formula & symmetry & system & theory & E_ads of OH (HSE06+D4) [eV] \\
\hline
CsNbO3 & P63/mmc & (10-16) surface & an ML model of the study of adsorption in HSE06+D4 (starting from r2SCAN's structures) & 1.56 \\